Learned estimates of DFT results for materials that may not exist:

compound	symmetry	functional	mean longitudinal polar phonon [meV]
barium pentatitanate	Pnma, #62	ML-r²SCAN	79.2
Be2Al2Se3O2	P-3m1, #164	ML-r²SCAN+rVV10 and r²SCAN	66.2
NaScP2Se6	Fdd2	ML-r²SCAN	27.0
ordered Ba0.5Sr0.5ThCuAgS4	R3, #146	ML-r²SCAN+rVV10 and r²SCAN	28.1
thallium niobium selenide Tl3NbSe4	I-43m, #217	ML-r²SCAN+rVV10 and r²SCAN	12.3
Ba3Ge2P4	C2/c, #15	ML-r²SCAN+rVV10 and r²SCAN	25.2
Ca2Zn2O2TeSe	P3m1	ML-r²SCAN	39.9
MgAl2SSe3	P1, #1	ML-r²SCAN+rVV10 and r²SCAN	43.2
BaHfSi3O9	P-6c2	ML-r²SCAN	56.6
SrZnTeSe	I212121, #24	ML-r²SCAN+rVV10 and r²SCAN	18.9
rubidium lanthanum zinc telluride RbLaZnTe3	Cmcm, #63	ML-r²SCAN+rVV10 and r²SCAN	17.4
thallium molybdenum oxide Tl2Mo3O12	Pbcn, #60	ML-r²SCAN	41.1
titanium platinum germanide TiPtGe	F-43m, #216	ML-r²SCAN	31.5
yttrium indium oxide Y3InO6	Pnnm, #58	ML-r²SCAN	62.4
lead tetrabromide	I4/mmm, #139	ML-r²SCAN+rVV10 and r²SCAN	12.1
CdP2O2F8	P-1	ML-r²SCAN+rVV10 and r²SCAN	46.9